Neural-network predictions for known or invented materials:

compound, space group, case, theory, remark, result
Sr3Au4P2, "C2/m, No. 12", -, ML-r2SCAN meta-GGA, -, plasma frequency 3.2 eV
"glassy B-Ba-Ti-O-N (cation ratio B:Ba:Ti = 55:31:14, N/(N+O) = 0.43)", -, -, ML-r2SCAN+rVV10, a learned potential made the glass, Young's modulus 50 GPa
Mg3PdN, Pm-3m, -, ML-r2SCAN+rVV10, -, bulk modulus 99 GPa
"Y0.5Bi0.5ScO3/Ba0.5Sr0.5TiO3 heterojunction, coherently strained to (001)-oriented BiAl0.25Sc0.75O3", -, -, an ML model of a dielectric-dependent hybrid+SOC, this method failed a lab check, hole barrier from the first layer into the second 0.7 eV
SrHf2TiTe4, R-3m, (0001) surface, ML-r2SCAN meta-GGA, -, work function 2.5 eV
niobium ditelluride (20-1) deposited on praseodymium dihydride (110), -, -, ML-r2SCAN+rVV10, this method failed a lab check, work of separation 1.3 J/m²
Cd2Se4S2F, "P-1, No. 2", -, ML-HSEsol, without LO-TO splitting, top optical phonon 523 cm-1
C12H11NO4, "P-1, No. 2", -, ML-HSE06 hybrid DFT, -, estimated band gap 3.2 eV
ScBi3S6, "P21/m, No. 11", "interchange of one Bi atom and one Sc atom, charge: 0", ML-r2SCAN+rVV10, -, energy to exchange two nearby atoms 0.3 eV
Sr(111) on Bi2O3(010) (bismite structure), -, -, ML-r2SCAN+rVV10 with HSE06 band edges, -, electron barrier 0.7 eV
"glassy In–As–Se–S (14 at.% In, 26 at.% As, 51 at.% Se and 9 at.% S)", -, -, ML-r2SCAN with HSE06's shift, a learned potential made the glass; this method failed a lab check, estimated Tauc gap 1.5 eV
NiSn9Bi11Au8, "P-4m2, No. 115", -, ML-PBEsol+SOC, -, phonon-limited resistivity at 300 K 47 μΩ cm
Lu2Ni3Si(02-21) slab, "R-3m, No. 166", -, ML-r2SCAN meta-GGA, -, work function 3.6 eV
"BaAgP(11-20) with a tin(100) overlayer, coincidence cell 2", -, -, ML-r2SCAN+rVV10 with HSE06 band edges, this method failed a lab check, electron barrier 0.3 eV
tri-α-PbO2-type ZnTa2O6, -, "interchange of one Ta atom and one Zn atom, charge: 0", ML-r2SCAN meta-GGA, -, energy to exchange two nearby atoms 1.0 eV
Cu7PAl16, "Fm-3m, No. 225", -, ML-r2SCAN meta-GGA, -, phonon-limited resistivity at 300 K 7 μΩ cm
Hf2Ti2N3(001) slab, "C2/m, No. 12", -, ML-r2SCAN meta-GGA, -, work function 3.6 eV
c-BN(001) covered by Er3Si5, -, -, ML-r2SCAN with HSE06 band edges, this method failed a lab check; 4f levels left out, electron barrier 3.3 eV
Rh, Fm-3m, dilute Cu solute, ML-r2SCAN meta-GGA, -, heat of solution from its element 0.3 eV
amorphous Si65Al26Y9 oxynitride with 36% N, -, -, ML-r2SCAN meta-GGA, a learned potential made the glass, formation energy -2.3 eV/atom
ordered AgInTe0.5Se1.5, "C2, No. 5", "Pt dopant on a Se site (Pt_Se), growth conditions giving the lowest defect formation energy", ML-r2SCAN+rVV10 with HSE06 band edges, further charges may be stable, formation energy with Fermi level in mid gap 2.1 eV
CoRhAl(101) slab, "Pnma, No. 62", -, ML-r2SCAN meta-GGA, -, work function 4.5 eV
Hf3PdSb7(032) slab, "Pmm2, No. 25", -, ML-r2SCAN meta-GGA, -, work function 4.5 eV
body-centered cubic Nb, -, dilute Ga impurity, ML-r2SCAN meta-GGA, -, heat of solution from its element -0.8 eV
glassy indium gallium tin oxide (In0.45Ga0.34Sn0.21O1.605), -, -, ML-r2SCAN+rVV10, a learned potential made the glass, Young's modulus 116 GPa
amorphous Fe45Pt44N11, -, -, ML-r2SCAN meta-GGA, a learned potential made the glass, density 12.6 g/cm³
yttrium nitride (100) with a Bi4Se3(0001) overlayer, -, -, ML-r2SCAN+rVV10 with HSE06 band edges, this method failed a lab check, electron barrier 0.6 eV
Ag2AuSiTe4, "I-42m, No. 121", -, ML-r2SCAN meta-GGA, -, shear modulus 11 GPa
iron diphosphide (101)/CsS(011) junction, -, -, ML-r2SCAN+rVV10 with HSE06 band edges, -, valence offset (film less substrate) -0.1 eV
"SiO2/HfO2 (amorphous, oxide dipole layer with Mo/Ge = 50/50)", -, -, ML-r2SCAN meta-GGA, a learned potential made the glass; this method failed a lab check; the HfO2 is largely crystalline, threshold shift -0.18 V
glassy Hf0.47La0.35Mg0.18Ox, -, -, ML-r2SCAN with HSE06's shift, a learned potential made the glass; this method failed a lab check, estimated Tauc gap 5.5 eV
CuAuGa, "I4mm, No. 107", -, "ML-r2SCAN, from the Fermi surface", -, mean plasma frequency 8.2 eV